Properties predicted by machine learning for real and hypothetical materials (not calculations)

| Formula | Symmetry | Case | Functional | Formation energy [eV] |
|---|---|---|---|---|
| CaGaN | P4/nmm | neutral calcium vacancy, Ca-rich | ML-DFT-r2SCAN | 5.0 |
| Co2VCu | Fm-3m | neutral Co vacancy, Co-rich | ML-DFT-r2SCAN | 1.5 |
| SrAg<sub>2</sub>N<sub>4</sub>O<sub>12</sub> | P4/nbm | neutral oxygen vacancy, O-rich | ML-DFT-r2SCAN | 1.0 |
| TbFeO<sub>3</sub> | R-3 | neutral oxygen vacancy, O-rich | ML-DFT-r2SCAN | 4.8 |